- orthorhombic SrSn(010)/B1 KF(100) stack: ML-r²SCAN+rVV10 with HSE06 band edges (remark: this method failed a lab check) n-type Schottky barrier 0.8 eV
- P63/mmc Cr2AlC(0001) on P63mc AlN(10-10): ML-r²SCAN+rVV10 with HSE06 band edges (remark: this method failed a lab check) n-type Schottky barrier 2.8 eV
- tetragonal Zr5Te4(100)/rhombohedral CuInO2(01-12) stack: ML-r²SCAN+rVV10 with HSE06 band edges (remark: this method failed a lab check) n-type Schottky barrier 0.1 eV
- hexagonal Pt2B(10-10)/orthorhombic ZnSb(010) stack: ML-r²SCAN+rVV10 with HSE06 band edges (remark: this method failed a lab check) n-type Schottky barrier 0.7 eV
- cubic FeRh(110)/cubic CsAu(110) stack: ML-r²SCAN+rVV10 with HSE06 band edges (remark: this method failed a lab check) n-type Schottky barrier -0.1 eV
- Cmcm NiB(010) on R-3 ZnSnF6(01-12): ML-r²SCAN+rVV10 with HSE06 band edges (remark: this method failed a lab check) n-type Schottky barrier 0.3 eV
- TiSi2(111) [Fddd]/cubic Mg2Si(111) stack: ML-r²SCAN+rVV10 with HSE06 band edges (remark: this method failed a lab check) n-type Schottky barrier 0.1 eV
- fcc Ni(111)/trigonal BaZnO2(0001) stack: ML-r²SCAN+rVV10 with HSE06 band edges (remark: this method failed a lab check) n-type Schottky barrier 1.7 eV
- tetragonal HfSiS(001)/zinc-blende BN(100) stack: ML-r²SCAN+rVV10 with HSE06 band edges (remark: this method failed a lab check) n-type Schottky barrier 3.8 eV
- Aem2 Ta3S2(010) on Pnma La2TiO5(001): ML-r²SCAN+rVV10 with HSE06 band edges (remark: this method failed a lab check) n-type Schottky barrier 3.2 eV
- orthorhombic ZrPtGe(100)/trigonal CaZn2P2(10-11) stack: ML-r²SCAN+rVV10 with HSE06 band edges (remark: this method failed a lab check) n-type Schottky barrier 0.6 eV
- orthorhombic Fe3Al2Si4(010)/orthorhombic Sb2Se3(100) stack, fit 3: ML-r²SCAN+rVV10 with HSE06 band edges (remark: this method failed a lab check) n-type Schottky barrier 0.5 eV